Machine-learning estimates, not calculations

{"compound": "alpha-quartz SiO2", "space_group": "P3_221", "system": "Ba-on-Si substitution complexed with the H interstitial", "method": "surrogate HSE06 hybrid DFT", "binding energy (positive if they attract) (between neutral defects) [eV]": 6.14}
{"compound": "cubic BAs", "system": "Ga-on-As substitution complexed with a Hf-on-B substitution", "method": "ML-estimated HSE06 hybrid DFT", "remark": "shallow levels aren't counted", "transition level above valence band (+1/0) [eV]": 0.19}
{"compound": "Si", "system": "substitutional S complexed with the Cu interstitial", "method": "ML-predicted HSE06 hybrid DFT", "binding energy (positive if they attract) (S_Si(0) + Cu_i(+1) → S_Si–Cu_i(+1)) [eV]": 0.94}
{"compound": "zinc-blende InP", "space_group": "F-43m", "system": "S on P's site next to interstitial Na", "method": "ML-estimated HSE06 hybrid DFT", "binding energy (positive if they attract) (S_P(+1) + Na_i(+1) → S_P–Na_i(+2)) [eV]": -0.42}
{"compound": "fluorite-type CaF2", "space_group": "Fm-3m", "system": "interstitial As diffusion, q = -1", "method": "surrogate r2SCAN meta-GGA", "migration barrier [eV]": 0.73}
{"compound": "4H-SiC", "system": "F-on-C substitution complexed with the Fe interstitial", "method": "ML-predicted HSE06 hybrid DFT", "binding energy (positive if they attract) (F_C(0) + Fe_i(0) → F_C–Fe_i(0)) [eV]": 1.96}
{"compound": "MgO", "system": "Cr interstitial complexed with the F interstitial", "method": "ML-estimated HSE06 hybrid DFT", "binding energy (positive if they attract) (Cr_i(0) + F_i(-1) → Cr_i–F_i(-1)) [eV]": 0.38}
{"compound": "molybdenite (MoS2)", "space_group": "P6_3/mmc", "system": "Re-on-Mo substitution complexed with the Fe interstitial", "method": "estimated HSE06 hybrid DFT", "remark": "shallow levels aren't counted", "transition level above valence band (+1/0) [eV]": 1.33}
{"compound": "α-Al2O3", "space_group": "R-3c", "system": "As-on-Al substitution complexed with an O interstitial", "method": "ML-HSE06 hybrid DFT", "remark": "shallow levels aren't counted", "transition level above valence band (-2/-4) [eV]": 6.69}
{"compound": "monoclinic ZrO2", "system": "Ag-on-Zr substitution complexed with an As-on-Zr substitution", "method": "estimated HSE06 hybrid DFT", "binding energy (positive if they attract) (between neutral defects) [eV]": 3.28}
{"compound": "zinc-blende ZnSe", "space_group": "F-43m", "system": "Ni on Zn's site next to Re on Zn's site", "method": "ML-HSE06 hybrid DFT", "binding energy (positive if they attract) (Ni_Zn(0) + Re_Zn(0) → Ni_Zn–Re_Zn(0)) [eV]": 0.38}
{"compound": "diamond-cubic Ge", "space_group": "Fd-3m", "system": "As on Ge's site next to interstitial K", "method": "ML-predicted HSE06 hybrid DFT", "remark": "shallow levels aren't counted", "transition level above valence band (+2/0) [eV]": 0.56}